Estimates, from a fitted model

Columns: ML-estimated highest Γ-point phonon frequency [cm^-1]; ML-estimated Debye temperature [kelvin]; ML-estimated hardness [GPa]
SmCoSe1.7892O1.1928: 459 246 3.9
CaHSBr (space group P63mc): 2345 191 1.1
Fe2ZnAs2: 277 284 4.1
AuNaC2N2: 2203 190 1.5
FeNd6N3O6: 619 368 9
VFeDy0.83Sm0.17PbO6: 775 357 5.7
AgAs3S5: 397 201 0.75
Sr2H2Se2O7: 1586 314 2.5
MoP3: 525 570 11
AgTlRb2F6: 455 202 1.6
NaAg3Rh2O6: 626 263 4.2
Sc2SrO4: 670 582 9
CuP3: 498 431 7.4
Pt0.9Zr0.1Te2: 185 199 1.5
MnTl2Te2 (space group Ibam): 169 121 0.8
Cr4MgTe4Se3: 303 228 2.9
FeAs2Cl8: 392 169 0.79
Cs0.85CaNa0.15As: 240 188 2.1
MgYTeAsS4: 388 257 2.0
Au2InBaRb: 136 135 1.5
In6Al2MgGeO15: 811 481 10
Br2H5Li3N2: 2744 290 1.0
NaAuC1.8N0.2: 2217 221 2.9
Nd2HoIO4: 574 273 4.5